Machine-learning estimates, not calculations

At the estimated HSE level, the Fᵢ–Feᵢ center in monoclinic HfO₂ (#14) shows a binding energy of the complex (Fᵢ[-] + Feᵢ[3+] -> (Fᵢ–Feᵢ)[2+], energy cost of separating the pair) of 1.11 eV.
According to ML-estimated HSE, Ca on Al's site next to interstitial Fe in alpha-Al2O3 (R-3c) has a binding energy of the complex (Fermi level in the middle of the gap, energy cost of separating the pair) of 0.68 eV.